Learned estimates of DFT results for materials that may not exist (not calculations):

ML-r2SCAN+rVV10 run on Hf–Ta–W–O glass (20 at.% Hf, 5.8 at.% Ta, 4.9 at.% W and 69.3 at.% O) (remark: a learned potential made the glass) finished: E_form = -3.27 eV per atom
ML-r2SCAN+rVV10 run on SnO(001)/Co(0001) interface (remark: this method failed a lab check) finished: separation work = 1.53 J/m2
ML-r2SCAN+U+rVV10 run on Sc3CrO6 (R-3) finished: formation energy per atom = -3.57 eV per atom
ML-r2SCAN with HSE06 band edges run on ZrW2 on an AlGaN2(000-1) substrate (remark: this method failed a lab check) finished: Ec − EF at the interface = 0.97 eV
ML-r²SCAN run on FePdP (I-4m2) finished: Drude plasma frequency = 2.07 eV
ML-HSE06 with spin–orbit coupling run on interface of GaAs with In0.125Al0.875As0.125Sb0.875, (001) orientation, at the in-plane lattice constant of InAs (remark: this method failed a lab check) finished: valence band offset Ev(GaAs) − Ev(In0.125Al0.875As0.125Sb0.875) = 0.12 eV
ML-r2SCAN+rVV10 on a learned potential's paths run on In3Ir2Li3 (R3m, rhombohedral), migration of the In vacancy, path: the easiest finished: activation energy for migration = 0.93 eV
ML-r2SCAN+rVV10 run on film of MnPd(110) on GaAs(110) (remark: this method failed a lab check) finished: ideal work of separation (W_sep) = 1.76 J/m2